Gd3MnB7 (Cmcm) was studied in ML-DFT (PBEsol), where its room-temperature resistivity equals 77 μΩ·cm.